Values estimated by a neural network for real and hypothetical materials (not calculations).

Within ML-r2SCAN, Li2CaO2 [Pnma] is found to have an average lattice thermal conductivity κ_L at 300 K without isotope scattering (Boltzmann transport equation, r2SCAN) of 4.7 W m⁻¹ K⁻¹.
Within ML-r²SCAN+rVV10, vanadium(110) on a niobium monoboride (010) substrate (remark: this method failed a lab check) is found to have an ideal work of separation (W_sep) of 4.90 J m-2.
Within ML-r2SCAN, a-Co71W11B18 (remark: a learned potential made the glass; the modulus is about 15% above a fully relaxed glass's) is found to have a tensile modulus of 190 GPa.
Within ML-r2SCAN, the (10-14) facet of BaSr(CO3)2 [R-3m] (from the bulk band edges) is found to have an IP of 5.69 eV.
melt-quenched amorphous (SiO2)0.925(Y2O3)0.075 was studied in ML-r2SCAN (remark: a learned potential made the glass), where its predicted bandgap with tail states equals 4.92 eV.
The (110) facet of CeZr4ScNiGe2 [P-43m] was studied in ML-r2SCAN, where its adsorption energy of CH3 calculated with the r²SCAN functional equals -0.41 eV.
Within ML-r²SCAN+rVV10, melt-quenched amorphous (In2O3)0.417(SnO2)0.561(Ga2O3)0.022 (remark: a learned potential made the glass) is found to have a volumetric mass density of 6.73 g cm⁻³.
The (201) facet of Tc3Cu2O4 [C2/m] was studied in ML-r2SCAN, where its surface energy per unit area equals 1.03 J m-2.
Within ML-r²SCAN+rVV10, melt-quenched amorphous Si25B20C43H12 (at.%, ρ = 2.695 g/cm³) (remark: a learned potential made the glass) is found to have a tensile modulus of 295 GPa.
cubic xenon(111) on a cubic indium phosphide (111)B substrate was studied in ML-r²SCAN+rVV10 with HSE06 band edges, where its valence-band edge of Xe above that of InP equals -3.32 eV.
a two-layer NbPS4 slab was studied in ML-r²SCAN+rVV10 (remark: this method failed a lab check), where its interfacial work of separation equals 0.257 J m-2.
Within ML-r²SCAN+U+rVV10 and HSE06, SH4Ni(HCO2)Cl2 [C2/c] is found to have a static dielectric constant of 4.88.
Fm-3m TiN(100) on I-42m Ag2ZnSnS4(001) was studied in ML-r²SCAN+rVV10 with HSE06 band edges (remark: this method failed a lab check), where its n-SBH equals -0.11 eV.
Li4RhOsO6 [C2] was studied in ML-HSE06, where its predicted band gap E_g equals 2.42 eV.
the potassium niobate/lead metastannate heterojunction grown on KTaO3(001) was studied in an ML model of a dielectric-dependent hybrid + SOC (remark: this method failed a lab check), where its valence-band edge of KNbO3 above that of PbSnO3 equals -0.40 eV.
Within ML-r2SCAN, Cs3RbTe2O8 [Fdd2] is found to have a formation energy from the elements of -1.52 eV per atom.